Output of a DFT surrogate for materials that may not exist (not calculations).

When Al0.4375Ga0.5625As/In0.1875Al0.75Ga0.0625As on InP(001) is calculated with ML-HSE06 + spin-orbit coupling (remark: this method failed a lab check), the conduction band offset (In0.1875Al0.75Ga0.0625As relative to Al0.4375Ga0.5625As) is 0.13 eV.
When orthorhombic HfPb2O6 [Pbcn, #60] (300 K) is calculated with ML-DFT-r2SCAN, the k_L (no isotope scattering) is 6.0 W/m-K.
When a (10-10)-oriented surface of hexagonal Y2Ti3Ge3 [P6_3/mcm, #193] is calculated with ML-DFT-r2SCAN, the surface energy is 1.53 J/m2.
We ran ML-DFT-r2SCAN on amorphous FeCoSi (atomic ratio Fe:Co:Si = 43:31:26) (remark: a learned potential made the glass) and found that its energy of formation from the elements is -0.13 eV/atom.
We ran ML-DFT-r2SCAN on a (011)-oriented surface of monoclinic Mo3Ga3Cd24As45P4 [P2_1/c, #14] and found that its ionization energy is 4.67 eV.
We ran ML-DFT-r2SCAN on hexagonal scandium selenite [P6_3/m, #176] and found that its high-frequency dielectric constant ε_∞ is 3.14.
We ran ML-DFT-r2SCAN on Mn8Si4Pb5 [P63/mcm] and found that its predicted energy band gap is 0.00 eV.
When monoclinic Ti2NiSrO6 [C2/c, #15] is calculated with ML-r2SCAN+U and HSE06, the static dielectric constant is 11.0.
We ran ML-r2SCAN+rVV10 with HSE06 band edges on a film of Ga (010) on Li2O (110) (antifluorite structure) and found that its electron Schottky barrier is 3.26 eV.
When amorphous GeTeSe (atomic ratio Ge:Te:Se = 34:20:46) is calculated with ML-r2SCAN+rVV10 (remark: a learned potential made the glass), the dens. is 4.63 g/cc.
We ran ML-DFT-r2SCAN on the MgAu–BeTe (001) interface and found that its areal energy density of the interface is 0.34 J/m2.
We ran ML-DFT-r2SCAN on a (113)-oriented surface of tetragonal CdCu5P [P4/mmm, #123] and found that its vacuum work function is 4.58 eV.